1. a-InTeSe (atomic ratio In:Te:Se = 3:58:39): ML-r²SCAN with HSE06's shift (remark: a learned potential made the glass; this method failed a lab check) estimated Tauc gap 0.64 eV
2. a-Hf27.3Ca9.1O63.6: ML-r²SCAN with HSE06's shift (remark: a learned potential made the glass; this method failed a lab check) estimated Tauc gap 5.58 eV
3. a-GeAsTe (atomic ratio Ge:As:Te = 17:20:63): ML-r²SCAN with HSE06's shift (remark: a learned potential made the glass; this method failed a lab check) estimated Tauc gap 0.66 eV
4. amorphous Ti59As21Si20 oxide: ML-r²SCAN with HSE06's shift (remark: a learned potential made the glass; this method failed a lab check) estimated Tauc gap 4.25 eV